Machine-learning estimates, not calculations

ML-estimated r2SCAN+rVV10 run on Pd(111) (Fm-3m) on top of PdGa(111) (P2₁3) finished: W_sep = 3.33 J/m2
ML-estimated r2SCAN+rVV10 run on AlInP₂(001) (P-4m2) [zincblende (100)] on top of Si₃Ge(110) (P-4m2) [diamond structure (100)] finished: W_sep = 3.12 J/m2
ML-estimated r2SCAN+rVV10 run on Ga₂Te₅(100) (I4/m) on top of TlBiS₂(0001) (R-3m) finished: W_sep = 0.24 J/m2
ML-estimated r2SCAN+rVV10 run on ScAuSn(100) (F-43m) on top of TaON(11-1) (P2₁/c) finished: W_sep = 1.46 J/m2
ML-estimated r2SCAN+rVV10 run on Li(110)/FeB-structured TiSi(001) (remark: this method has passed no lab check, and failed one on pairs that react) finished: W_sep = 1.88 J/m2
ML-estimated r2SCAN+rVV10 run on Ag₃Sn(001) (Pmmn) on top of VTc(110) (Pm-3m) finished: W_sep = 3.02 J/m2
ML-estimated r2SCAN+rVV10 run on Yb₃Si₅(10-11) (P-62m) on top of ZnTe(110) (F-43m) (remark: this method failed a lab check: work of separation) finished: W_sep = 0.95 J/m2
ML-estimated r2SCAN+rVV10 run on ScNi₂(111) (Fd-3m) on top of BiF₃(100) (Pnma) (remark: this method failed a lab check: work of separation) finished: W_sep = 3.41 J/m2
ML-estimated r2SCAN+rVV10 run on CoAl(110) (Pm-3m) on top of Ti₃Se₄(10-10) (P6₃/m) finished: W_sep = 1.67 J/m2
ML-estimated r2SCAN+rVV10 run on MnPd(110) (P4/mmm) on top of Ti₂Se(010) (Pnnm) finished: W_sep = 3.2 J/m2
ML-estimated r2SCAN+rVV10 run on P21/c HfO2(111) on P2/c InNbO4(010) finished: W_sep = 1.38 J/m2
ML-estimated r2SCAN+rVV10 run on V₂O₅(001) (P2₁/m) on top of Ag₂GeS₃(110) (Cmc2₁) finished: W_sep = 0.3 J/m2
ML-estimated r2SCAN+rVV10 run on NiSi(001) (Pnma) on top of HgF₂(111) (Fm-3m) (remark: this method failed a lab check: work of separation) finished: W_sep = 2.81 J/m2
ML-estimated r2SCAN+rVV10 run on Sr₃V₂O₈(0001) (R-3m) on top of MgPdF₆(01-12) (R-3) finished: W_sep = 0.65 J/m2
ML-estimated r2SCAN+rVV10 run on I41/amd WB(001) on R-3c Zr3O(11-23) finished: W_sep = 4.51 J/m2
ML-estimated r2SCAN+rVV10 run on AlSb(110) (F-43m) on top of RbTbS₂(10-14) (R-3m) finished: W_sep = 0.5 J/m2
ML-estimated r2SCAN+rVV10 run on NbIr₃(110) (Pm-3m) on top of Li₂Te(111) (Fm-3m) (remark: this method failed a lab check: work of separation) finished: W_sep = 2.07 J/m2
ML-estimated r2SCAN+rVV10 run on LaPb₃(100) (Pm-3m) on top of W₅Si₃(100) (I4/mcm) finished: W_sep = 2.13 J/m2
ML-estimated r2SCAN+rVV10 run on TiTc(111) (Pm-3m) on top of WSi₂(110) (I4/mmm) finished: W_sep = 5.08 J/m2
ML-estimated r2SCAN+rVV10 run on Ca₂Sn(001) (Pnma) on top of MgNb₂O₆(110) (Pbcn) finished: W_sep = 1.92 J/m2
ML-estimated r2SCAN+rVV10 run on NbSi₂(0001) (P6₂22) on top of CaS(100) (Fm-3m) (remark: this method failed a lab check: work of separation) finished: W_sep = 1.18 J/m2
ML-estimated r2SCAN+rVV10 run on Ta₂Ni(110) (I4/mcm) on top of BaCu₂Se₂(001) (Pnma) (remark: this method failed a lab check: work of separation) finished: W_sep = 3.75 J/m2
ML-estimated r2SCAN+rVV10 run on ZnSb₂O₆(100) (P4₂/mnm) on top of RbCaF₃(100) (Pm-3m) finished: W_sep = 0.84 J/m2
ML-estimated r2SCAN+rVV10 run on P4/nmm LaCuOSe(100) on R-3m Sr2NI(10-14) finished: W_sep = 1.02 J/m2
ML-estimated r2SCAN+rVV10 run on Pt₂Te₃(0001) (R-3m) on top of Zr₅Si₃(0001) (P6₃/mcm) finished: W_sep = 1.99 J/m2
ML-estimated r2SCAN+rVV10 run on CoAl(110)/α-MoB-structured WB(112) (remark: this method has passed no lab check, and failed one on pairs that react) finished: W_sep = 3.95 J/m2
ML-estimated r2SCAN+rVV10 run on V₃S(110) (I-42m) on top of YPtSb(110) (F-43m) (remark: this method failed a lab check: work of separation) finished: W_sep = 2.1 J/m2
ML-estimated r2SCAN+rVV10 run on Pmc21 InGaN2(100) [wurtzite (11-20)] on R-3m B6P(01-12) finished: W_sep = 3.53 J/m2
ML-estimated r2SCAN+rVV10 run on SiO₂(100) (P4₁2₁2) on top of AgInSe₂(110) (I-42d) finished: W_sep = 1.42 J/m2
ML-estimated r2SCAN+rVV10 run on V₃Si(110) (Pm-3n) on top of CaAg(010) (Cmcm) finished: W_sep = 2.04 J/m2
ML-estimated r2SCAN+rVV10 run on TiRe(100) (Pm-3m) on top of SnO₂(100) (P4₂/mnm) (remark: this method failed a lab check: work of separation) finished: W_sep = 4.25 J/m2
ML-estimated r2SCAN+rVV10 run on I4/mcm Ni2B(101) on R-3m As(0001) finished: W_sep = 1.88 J/m2